According to ML-r2SCAN+D4, Na2HfS3 (C2/m) has a bulk elastic modulus of 49.3 GPa.

At the ML-r2SCAN+rVV10 level, K2AlP2S7 (C2/m) shows a bulk elastic modulus of 19.2 GPa.

At the ML-r2SCAN level, YSc5Al6 (Immm) shows a bulk elastic modulus of 78 GPa.

According to ML-r2SCAN, Sc24Ga6SiTe8Se (Pnma) has a bulk elastic modulus of 74 GPa.

At the ML-r2SCAN level, Gd3FeHg2O8 (R-3) shows a bulk elastic modulus of 129 GPa.

At the ML-r2SCAN level, Fe7Ge3S13 (No. 9) shows a bulk elastic modulus of 40.3 GPa.

At the ML-r2SCAN level, NbNiPd2 (No. 139) shows a bulk elastic modulus of 220 GPa.

At the ML-r2SCAN level, CaMgOTe (No. 186) shows a bulk elastic modulus of 55 GPa.

According to ML-r2SCAN, LaCu5Si (No. 11) has a bulk elastic modulus of 112 GPa.

At the ML-r2SCAN+rVV10 level, Ti2PdS6 (No. 12) shows a bulk elastic modulus of 40.6 GPa.

According to ML-r2SCAN+U, CsMn2(VO4)3 (No. 198) has a bulk elastic modulus of 82 GPa.

According to ML-r2SCAN+rVV10, Zr6Zn6Sb5 (No. 11) has a bulk elastic modulus of 106 GPa.

At the ML-r2SCAN level, HfFe5 (F-43m) shows a bulk elastic modulus of 158 GPa.

According to ML-r2SCAN, Ta2Al5N4O9 (No. 146) has a bulk elastic modulus of 218 GPa.

At the ML-r2SCAN level, Y2Pt2Zn (Immm) shows a bulk elastic modulus of 116 GPa.

At the ML-r2SCAN level, Pb5V3O12Br (No. 176) shows a bulk elastic modulus of 49.7 GPa.

At the ML-r2SCAN level, KCu2Sb2 (No. 12) shows a bulk elastic modulus of 38.5 GPa.

At the ML-r2SCAN level, Li3Y3Mo2O12 (No. 230) shows a bulk elastic modulus of 135 GPa.

According to ML-r2SCAN, La2Fe4Zn5 (No. 129) has a bulk elastic modulus of 78 GPa.

At the ML-r2SCAN level, V4TeW3Se3 (No. 227) shows a bulk elastic modulus of 121 GPa.

At the ML-r2SCAN level, Co3Au2Al (No. 65) shows a bulk elastic modulus of 162 GPa.

At the ML-r2SCAN level, C18H14BrNO (No. 4) shows a bulk elastic modulus of 10.3 GPa.

At the ML-r2SCAN level, CaPd2In (No. 11) shows a bulk elastic modulus of 75 GPa.

According to ML-PBEsol, YTaSn (No. 129) has a bulk elastic modulus of 98 GPa.